Estimates for ideal, clean interfaces

P-3m1 magnesium bromide (0001)/Fdd2 gold(III) oxide (010) by surrogate r2SCAN+rVV10 => work of separation 0.3 J m⁻²
Pm-3n trimolybdenum silicide (110)/Fm-3m palladium(110) by surrogate r2SCAN+rVV10 => work of separation 5.5 J m⁻²
rhenium(0001)/divanadium carbide (110) (ζ-Fe2N type) by surrogate r2SCAN+rVV10 (remark: this method has passed no lab check, and failed one on pairs that react) => work of separation 5 J m⁻²
Cmcm HfSi2(010) on Pnma SrCaSi(001) by surrogate r2SCAN+rVV10 (remark: this method failed a lab check: work of separation) => work of separation 1.7 J m⁻²
Fd-3m gadolinium titanate (100)/I-42m Zr3GeO8(001) by surrogate r2SCAN+rVV10 => work of separation 1.9 J m⁻²
P3121 GeO2(10-11) on Fm-3m LiI(110) by surrogate r2SCAN+rVV10 => work of separation 0.9 J m⁻²
Im-3m tungsten(110)/Pmmn ruthenium diboride (110) by surrogate r2SCAN+rVV10 => work of separation 5.3 J m⁻²
R-3m Ge4As2Te7(0001) on Pca21 HfO2(100) by surrogate r2SCAN+rVV10 => work of separation 0.4 J m⁻²